Estimated by a model fitted to DFT

According to estimated r2SCAN+rVV10, trigonal HfTe₂(0001) on top of fcc Th(111) has a work of separation of 1.29 J/m². According to estimated r2SCAN+rVV10, Fm-3m Yb(100) on Pm-3m ThRh3(110) has a work of separation of 3.24 J/m². At the estimated r2SCAN+rVV10 level, Be(0001)/TiAl-ended Ti₃AlN(111) (remark: this method has passed no lab check, and failed one on pairs that react) shows a work of separation of 3.82 J/m². At the estimated r2SCAN+rVV10 level, defect chalcopyrite ZnAl₂Se₄(100) on top of rock-salt LiF(100) shows a work of separation of 0.13 J/m². At the estimated r2SCAN+rVV10 level, P4/nmm CaHCl(001) on I-42d CuInS2(101) shows a work of separation of 0.2 J/m². According to estimated r2SCAN+rVV10, hexagonal ScB₂(112̄0) on top of tetragonal AgLaOS(001) (remark: this method failed a lab check: work of separation) has a work of separation of 2.33 J/m². According to estimated r2SCAN+rVV10, cubic YSe(100) on top of D03 Fe₃Si(110) has a work of separation of 1.71 J/m². At the estimated r2SCAN+rVV10 level, tetragonal Zr₂Ni(211) on top of rhombohedral KSmS₂(0001) (remark: this method failed a lab check: work of separation) shows a work of separation of 0.4 J/m². According to estimated r2SCAN+rVV10, orthorhombic Sc₂Te₃(001) on top of orthorhombic LaScO₃(001) has a work of separation of 1.49 J/m². According to estimated r2SCAN+rVV10, P4/nmm BaHCl(001) on F-43m InP(100) has a work of separation of 0.52 J/m². At the estimated r2SCAN+rVV10 level, Pbcn FeAl3Si2(001) on I4/mcm Ta2Ni(110) shows a work of separation of 4.67 J/m². At the estimated r2SCAN+rVV10 level, P-3m1 Sc2C(0001) on Pm-3m NiAl(110) shows a work of separation of 3.28 J/m². At the estimated r2SCAN+rVV10 level, tetragonal YSi₂(101) on top of rhombohedral Ti₅Al₂C₃(0001) shows a work of separation of 3.56 J/m². At the estimated r2SCAN+rVV10 level, cubic Fe(110) on top of trigonal SrMg₂As₂(101̄1) (remark: this method failed a lab check: work of separation) shows a work of separation of 1.41 J/m². At the estimated r2SCAN+rVV10 level, cubic YPt₃(100) on top of L21 Co₂FeAl(110) shows a work of separation of 4.08 J/m². According to estimated r2SCAN+rVV10, R-3m CuInO2(01-12) on P212121 BeO2H2(001) has a work of separation of 0.82 J/m². At the estimated r2SCAN+rVV10 level, β-Ta₂N(0001) on top of hexagonal BeO(0001)A (remark: this method failed a lab check: work of separation) shows a work of separation of 3.57 J/m². According to estimated r2SCAN+rVV10, P4/nmm ZrSiS(001) on P63/mmc Ti(0001) has a work of separation of 2.98 J/m². At the estimated r2SCAN+rVV10 level, hexagonal Dy(0001) on top of NaTl-type LiGa(111) shows a work of separation of 1.66 J/m². According to estimated r2SCAN+rVV10, orthorhombic HfSi₂(001) on top of orthorhombic Nb₃B₄(001) has a work of separation of 3.74 J/m². According to estimated r2SCAN+rVV10, Pnma NiSi(111) on Im-3m Cr(100) has a work of separation of 3.85 J/m². According to estimated r2SCAN+rVV10, orthorhombic Pd₇Se₄(010) on top of rhombohedral CaCN₂(011̄2) (remark: this method failed a lab check: work of separation) has a work of separation of 0.89 J/m². According to estimated r2SCAN+rVV10, cubic KCl(100) on top of monoclinic Ga₂S₃(010) has a work of separation of 0.23 J/m². According to estimated r2SCAN+rVV10, Fd-3m LiGa(111) on P63/mmc BN(0001) (remark: this method failed a lab check: work of separation) has a work of separation of 0.3 J/m². At the estimated r2SCAN+rVV10 level, hexagonal Sr(0001) on top of cubic K₂Se(111) (remark: this method failed a lab check: work of separation) shows a work of separation of 0.24 J/m². According to estimated r2SCAN+rVV10, cubic TiN(100) on top of fcc Th(110) has a work of separation of 1.67 J/m². According to estimated r2SCAN+rVV10, bcc K(100) on top of NiAs-type RhTe(101̄0) has a work of separation of 1.09 J/m². At the estimated r2SCAN+rVV10 level, α-Pt₂Si(100) on top of rock-salt HoS(100) shows a work of separation of 2.05 J/m². At the estimated r2SCAN+rVV10 level, I4/mcm KN3(112) on Ibam SiSe2(010) shows a work of separation of 0.18 J/m². At the estimated r2SCAN+rVV10 level, chalcopyrite AgAlTe₂(101) on top of orthorhombic Ag₃PS₄(100) shows a work of separation of 0.83 J/m². According to estimated r2SCAN+rVV10, orthorhombic Ag₂GeO₃(011) on top of orthorhombic Ag₂SiO₃(011) has a work of separation of 1.94 J/m². According to estimated r2SCAN+rVV10, C15 YPt₂(110) on top of hexagonal LaGa₂(0001) has a work of separation of 3.05 J/m².